Sb2O3 in Pccn, (010) surface, from the bulk band edges | ML-r2SCAN meta-GGA | ionisation energy 5.68 eV
CaSi2 on ZnSe(001) | ML-r2SCAN meta-GGA | interface energy -1.30 J/m2
(111)-oriented ScPdSi$_{2}$ surface in Cmcm | ML-r2SCAN meta-GGA | specific surface energy 1.21 J/m2
Hg0.1875Cd0.8125S/Zn0.5Mg0.5Se on InP(001) | ML-HSE06 + SOC (remark: this method failed a lab check) | electron barrier from Hg$_{0.1875}$Cd$_{0.8125}$S into Zn$_{0.5}$Mg$_{0.5}$Se 1.14 eV